Predictions of a model fitted to DFT for materials that may not exist (not simulated directly):

ML-r2SCAN+SOC run on orthorhombic ScAl₂N₃ (space group Imm2) finished: energy separation of the spin-split conduction bands = 0.1 meV
ML-r2SCAN+rVV10 run on Cu(111) on ScPO4(100) (zircon structure) (remark: this method failed a lab check) finished: adhesion energy Wad (capped at twice the metal's surface energy) = 0.63 J/m^2
ML-r2SCAN with HSE06 band edges run on cubic Li₃VO₄ (lithium orthovanadate) (space group I-43m), point defect Vac_Li, Δμ at the growth limit of lowest defect ΔHf (remark: further charges may be stable) finished: E_form at the VBM (q = +2) = 0.67 eV
ML-r2SCAN run on MnRhPtGa (space group Pmmm) finished: cell volume per atom = 14.2 Å^3/atom